Estimates for ideal, clean interfaces

[estimated r2SCAN+rVV10] tetragonal TiAl₃(001) grown on cubic ScPd₃(100): work of separation = 5.2 J/m^2
[estimated r2SCAN+rVV10] P63/mmc Ta2AlC(0001) on Fm-3m Cu(110): work of separation = 4.2 J/m^2